Surrogate-model predictions

ML-HSE06 run on quartz (SiO2) (space group P3221), rhenium in place of one silicon atom paired with an extra, interstitial carbon atom finished: binding energy (positive if they attract) (Fermi level at mid-gap) = 2.36 eV
ML-HSE06 run on baddeleyite-type HfO2, complex of indium in place of one hafnium atom and interstitial sodium finished: stabilization energy of the pair in In_Hf(-1) + Na_i(+1) → In_Hf–Na_i(0) = 0.51 eV